At the ML-r²SCAN+rVV10 level, Pm-3m KMgF3(110) on F-43m GaAs(110) (remark: this method failed a lab check) shows a work of separation of 0.8 J/m². At the ML-r²SCAN level, the (11-22) surface of hexagonal K₃TbSi₂O₇ in P6₃/mcm (from the bulk band edges) (remark: 4f levels left out) shows an ionization potential of 5.0 eV. According to ML-r²SCAN with HSE06's shift, amorphous Si77Lu23 oxynitride with 71% N (remark: a learned potential made the glass; this method failed a lab check) has an estimated Tauc gap of 4.4 eV. At the ML-r²SCAN with HSE06 band edges level, WP₂ on top of Si(111), with Pt segregation (remark: this method failed a lab check) shows an electron barrier of 0.6 eV. According to ML-r²SCAN, the (120) surface of orthorhombic Li₂PbGeN₄ in Pmn2₁ has a surface energy of 0.8 J/m2. According to ML-r²SCAN with HSE06 band edges, a vanadium interstitial in cubic copper vanadium sulfide (Cu₃VS₄) in P-43m (remark: further charges may be stable) has a transition level above valence band (0/-1) of 1.6 eV. According to ML-r²SCAN+rVV10, the (112) surface of tetragonal silver telluride (Ag₁₉Te₂) in P-4m2 has a work function of 4.4 eV. At the ML-r²SCAN level, tetragonal V₄InGeC₂ in P4/mmm shows an estimated band gap of 0.0 eV. At the ML-DD-RSH-CAM level, W_{Mg} in orthorhombic Mg₂GaPN₄ in Pmn2₁ (remark: further charges may be stable) shows a transition level above valence band (0/-1) of 4.5 eV. According to ML-r²SCAN, the (100) surface of orthorhombic intermetallic CoNiPt in Ama2 has a surface energy of 1.9 J/m2. At the ML-r²SCAN+rVV10 level, the (101) surface of monoclinic ordered In₀.₈Al₀.₂N in P2₁/c shows an ionization potential of 5.3 eV. At the ML-r²SCAN+rVV10 level, a Cu₃Au(111)/MnP-type NiGe(111) stack (remark: this method failed a lab check) shows a work of separation of 2.5 J/m². According to an ML model of a learned potential, non-crystalline Al₀.₅₃Si₀.₄₇O₁.₄₁₇N₀.₂₁₂ has a density of 2.7 g/cm³. According to ML-r²SCAN+rVV10, amorphous Co45Si38Hf17 oxide (remark: a learned potential made the glass) has a Young's modulus of 83 GPa. At the ML-HSE06 + SOC level, the In₀.₇₅Ga₀.₂₅As/In₀.₇₅Al₀.₂₅As₀.₅P₀.₅ interface, pseudomorphic on InP₀.₆₂₅Sb₀.₃₇₅(001) (remark: this method failed a lab check) shows an electron barrier from the first layer into the second of 0.5 eV. According to ML-r²SCAN+rVV10, hexagonal scandium aluminum indium oxide (Sc₃Al₃In₂O₁₂) in P6₃mc has a hole mass of 4 m_e.